Estimates, from a fitted model

compound | ML-estimated E_g^dir [eV]
BaN2Ti | 1.8
BrInSe | 2.7
Al0.93Ga0.07N | 5.9
Cu4NdSe4 | 1.1
Cu1.8S0.25Se0.75 | 1.2
TiSbRh | 2.3
C3P3Rh | 2.5
NaO6SbZr2 | 4.3
Bi0.9In0.1TaO4 | 3.8
CsKSe | 3.3
CoVS3 | 0.60
Al1.02In1.96Ga1.02P3.8As0.2 (F-43m, No. 216) | 2.3
KSe2Tb | 3.6
O3SrZn | 3.8
HgAs2S4 | 2.1
CrSe3Si (R-3, No. 148) | 1.8
CuErO3Sr | 3.8
NSbZn3 | 0.76
AlBrI4La2Se2 | 2.9
Fe0.9Ta0.1O2 | 1.2
BaCu3O12Ti4 | 2.2
GaNaSe2 | 2.7
BeIn2S4 | 2.9
Ga1.92Al0.08O3 (C2/m, No. 12) | 5.2
Ca5S12Sr10Te3 | 4.0
P3Si3Tb (P21, No. 4) | 1.2
Eu2FeOS6Ti2 (P-421m, No. 113) | 1.1
Hf3Al4In2I3N9 | 2.9
Ir2S3SeSr | 1.5
Rb2PdN2 | 1.9
Ga2NiSe4 | 1.2
Cs2AgBiCl1.68F4.32 | 4.3